Machine-learning estimates, not calculations

Task: estimate the ML-predicted r²SCAN+rVV10 result for a ZrRu(100)/Nb(110) junction.
Answer: work of interfacial separation 5.1 J/m^2

Task: estimate the ML-predicted r²SCAN+rVV10 result for P-421c Pd4Se(100) on C2/c BiO2(100) (remark: this method failed a lab check: work of separation).
Answer: work of interfacial separation 1.72 J/m^2